C2/c Cu6Sn5(100) on R-3m Sb2Te3(0001) / ML-r²SCAN+rVV10 (remark: this method failed a lab check) / work of interfacial separation 0.7 J/m2
AgIn5Se8 (001) (P-42m)/CuAu3 (100) (Pm-3m) stack / ML-r²SCAN+rVV10 (remark: this method failed a lab check) / work of interfacial separation 1.2 J/m2
RuAl (110) (Pm-3m)/FeRh (110) (Pm-3m) stack, coincidence cell 2 / ML-r²SCAN+rVV10 (remark: this method failed a lab check) / work of interfacial separation 4.8 J/m2
Fe3Al2Si4 (010) (Cmcm)/YScO3 (100) (Pnma) stack / ML-r²SCAN+rVV10 (remark: this method failed a lab check) / work of interfacial separation 2.0 J/m2
InGaO3 (0001) (P63/mmc)/Tl (10-10) (P63/mmc) stack / ML-r²SCAN+rVV10 (remark: this method failed a lab check) / work of interfacial separation 0.8 J/m2
RhSi (100) (P213)/YN (100) (Fm-3m) stack / ML-r²SCAN+rVV10 (remark: this method failed a lab check) / work of interfacial separation 1.8 J/m2
SnF3 (111) (Fm-3m)/WC (11-20) (P-6m2) stack / ML-r²SCAN+rVV10 (remark: this method failed a lab check) / work of interfacial separation 1.6 J/m2
Fm-3m RbF(100) on R-3c Cr2O3(01-12) / ML-r²SCAN+rVV10 (remark: this method failed a lab check) / work of interfacial separation 0.9 J/m2